CsAgCl2 in P4/nmm by ML-HSE06 => estimated energy gap 3.71 eV
Cu1 H2 K1 in #70 by ML-HSE06 => estimated energy gap 2.50 eV
Cs$_{2}$Hg$_{2}$I$_{4}$Br$_{2}$·H$_{2}$O in #7 by ML-HSE06 => estimated energy gap 2.72 eV
Si2TcO6 in Pnnm by ML-HSE06 => estimated energy gap 3.20 eV
MnGaO2 in R-3m by ML-HSEsol => estimated energy gap 0.00 eV
Bi1 Na3 Se4 in #217 by ML-HSE06 => estimated energy gap 1.11 eV
Ag4 Cd1 Sn2 Te7 in #5 by ML-HSE06 => estimated energy gap 0.68 eV
Ga2 Ge1 O4 in #40 by ML-HSE06 => estimated energy gap 4.66 eV